Estimates, from a fitted model

Each compound, then its ML-estimated energy gap [eV]
K2LiTaSe4 2.55
Sr2YWO6 1.27
ScP0.7V0.3O4 3.71
Al2WS5 1.95
CaGa1.96Cr0.04O4 4.58
Cs0.96Rb0.04SnI3 1.32
BCo0.2Fe0.8O3 2.30
Rb0.1K2.9SbSe4 2.15
KLu2Cu3Se5 1.73
La3YNiS7 1.40
Li0.3K0.7Ag2PS4 (I-42m, tetragonal) 2.95
BaMg0.25Mn1.75Bi2 (I4/mmm) 0.12
Y4SiO8 6.10
Lu0.4Nd0.6VO4 3.56
BBr2H2HoO9 4.85
Sr2GeS4 3.11
Sr0.06MnCa0.94I4O12 3.24
Ba2NiMo0.25S0.75O6 2.78
GeS0.51Se0.49 1.35
ScEuZnO4 3.54
RbBa2(AsO3)5 4.69
Bi3Br0.4Cl0.6O4 2.83
Na4PbS4 2.04
LiCdAs 0.60